1. La2Mg3Zn30Ag5 intermetallic (P4/mnc): ML-r²SCAN daylight transmittance of a 10 nm film 14.4 %
2. GeSn (Pm-3m): ML-r²SCAN DOS(EF) 0.532 per eV per atom